Au3Zr on amorphous HfO2 was studied in ML-DFT-r2SCAN (remark: a learned potential made the glass; this method failed a lab check), where its effective work function equals 3.95 eV.
Within ML-DFT-r2SCAN, the amorphous hafnium oxide–AgAl interface (remark: a learned potential made the glass; this method failed a lab check) is found to have an effective work function of 3.52 eV.
the amorphous hafnium oxide–crystalline HfCuN2 interface, with 7 O/nm² at the interface was studied in ML-DFT-r2SCAN (remark: a learned potential made the glass; this method failed a lab check), where its effective work function equals 4.87 eV.
Within ML-DFT-r2SCAN, YTl on amorphous Al2O3 (remark: a learned potential made the glass; this method failed a lab check) is found to have an effective work function of 3.45 eV.
the amorphous alumina–IrNi interface, with 4.5 O/nm² at the interface was studied in ML-DFT-r2SCAN (remark: a learned potential made the glass; this method failed a lab check), where its effective work function equals 5.58 eV.
the amorphous zirconia–crystalline Cr3Hf interface was studied in ML-DFT-r2SCAN (remark: a learned potential made the glass; this method failed a lab check), where its effective work function equals 3.66 eV.
largely disordered HfRu on amorphous ZrO2 was studied in ML-DFT-r2SCAN (remark: a learned potential made the glass; this method failed a lab check), where its effective work function equals 3.71 eV.
the amorphous silica–crystalline IrMo interface was studied in ML-DFT-r2SCAN (remark: a learned potential made the glass; this method failed a lab check), where its effective work function equals 4.61 eV.